## ZrO2 (Pbca, no. 61), niobium at the zirconium position, in the growth environment that most promotes this defect
ML-r2SCAN with HSE06 band edges results
remark: further charges may be stable
defect formation energy of the +1 charge state for EF at the valence band edge: -2.8 eV

## V2Ac2N2O11 (P21/m, no. 11)
ML-r2SCAN with spin–orbit coupling results
Eg (r2SCAN+SOC): 3.0 eV